* tetragonal Co4Mn2SiP (210) surface (P4/mmm): ML-r2SCAN surface energy 2.38 J/m²